These calculated values have been blurred a little, so none is exact.

For the binding energy E$_b$ (positive means attraction) for neutral defects for the $\mathrm{Y_{Al}}$-$\mathrm{B_{Al}}$ complex in AlN (aluminium nitride), the approximate HSE06 value is 0.33 eV.
Going by approximate HSE06, the binding energy E$_b$ (positive means attraction) for neutral defects for La on Al's site next to Zr on Al's site in α-Al2O3 (R-3c) should be 0.48 eV.
The binding energy E$_b$ (positive means attraction) for neutral defects that approximate HSE06 assigns to the $\mathrm{Ga_{Si}}$-$\mathrm{B_{Si}}$ complex in Si (elemental silicon) is about 0.24 eV.
Using approximate HSE06, we find that the binding energy E$_b$ (positive means attraction) for neutral defects for Zr on In's site next to interstitial H in bixbyite In2O3 (Ia-3) is -0.6 eV.
Approximate HSE06 binding energy E$_b$ (positive means attraction) for neutral defects for Ga on Al's site next to interstitial H in alpha-Al2O3 (R-3c): 0.17 eV.
Going by approximate HSE06, the binding energy E$_b$ (positive means attraction) for neutral defects for the $\mathrm{H_{i}}$-$\mathrm{Si_{Hf}}$ complex in monoclinic hafnium(IV) oxide (#14) should be 1.70 eV.
We consider the $\mathrm{V_{Ga}}$-$\mathrm{Be_{Ga}}$ complex in GaSb (gallium(III) antimonide) (remark: Be_Ga–v_Ga(-1) may not be converged), for which the approximate HSE06 binding energy E$_b$ (positive means attraction) for neutral defects is about -0.3 eV.
Our approximate HSE06 estimate of the binding energy E$_b$ (positive means attraction) for neutral defects for the $\mathrm{Sc_{Hf}}$-$\mathrm{Ca_{Hf}}$ complex in baddeleyite-type hafnium(IV) oxide (remark: the host may rearrange around Ca_Hf–Sc_Hf(0); the host may rearrange around Ca_Hf(0)) is about 0.76 eV.
With approximate HSE06, the binding energy E$_b$ (positive means attraction) for neutral defects for Ag on Cd's site next to P on Te's site in zinc-blende CdTe (F-43m) (remark: the host may rearrange around Ag_Cd–P_Te(0)) is 0.85 eV.
Within the approximate HSE06 approximation, the binding energy E$_b$ (positive means attraction) for neutral defects for the $\mathrm{N_{O}}$-$\mathrm{N_{O}}$ complex in HfZrO$_4$ (hafnium zirconate) (#7, ordered alloy structure) takes the value 1.24 eV.
With approximate HSE06, the binding energy E$_b$ (positive means attraction) for neutral defects for the $\mathrm{V_{Mo}}$-$\mathrm{Re_{Mo}}$ complex in 2H-moly disulfide (#194) (remark: the donor level of Re_Mo is probably too deep) is about 1.25 eV.
System: the $\mathrm{V_{P}}$-$\mathrm{S_{P}}$ complex in InP (indium monophosphide) (remark: the host may rearrange around S_P–v_P(0)); functional: approximate HSE06; binding energy E$_b$ (positive means attraction) for neutral defects: 1.08 eV.
The approximate HSE06 prediction for the binding energy E$_b$ (positive means attraction) for neutral defects of the $\mathrm{P_{In}}$-$\mathrm{Be_{In}}$ complex in InP (indium monophosphide) is 1.3 eV.
Approximate HSE06 binding energy E$_b$ (positive means attraction) for neutral defects for the $\mathrm{Li_{i}}$-$\mathrm{N_{O}}$ complex in quartz (silicon(IV) oxide) (#154): 4.96 eV.
In this work, the binding energy E$_b$ (positive means attraction) for neutral defects for the $\mathrm{P_{N}}$-$\mathrm{F_{N}}$ complex in GaN (gallium mononitride) at the approximate HSE06 level is about 0.82 eV.
In the case of the $\mathrm{O_{F}}$-$\mathrm{Na_{Ca}}$ complex in cubic calcium difluoride (remark: the host may rearrange around Na_Ca–O_F(0)), the binding energy E$_b$ (positive means attraction) for neutral defects from approximate HSE06 is 1.38 eV.
With approximate HSE06, the binding energy E$_b$ (positive means attraction) for neutral defects for Al on Si's site next to P on C's site in 4H-SiC (P63mc) is 3.65 eV.
The approximate HSE06 result for the binding energy E$_b$ (positive means attraction) for neutral defects of the $\mathrm{V_{Ga}}$-$\mathrm{In_{Ga}}$ complex in GaN (gallium mononitride) (remark: In_Ga–v_Ga can rearrange into a lower defect) is about 0.34 eV.
